Machine-learning estimates, not calculations

Fm$\bar{3}$m Co$_{2}$MnGe(111) covered by P6$_{3}$/mmc nickel antimonide (10$\bar{1}$0) was studied in estimated r2SCAN+rVV10, where its work of separation equals 2.9 J/m².
I4/mcm dimolybdenum boride (211) covered by Fm$\bar{3}$m palladium(110) was studied in estimated r2SCAN+rVV10, where its work of separation equals 4.4 J/m².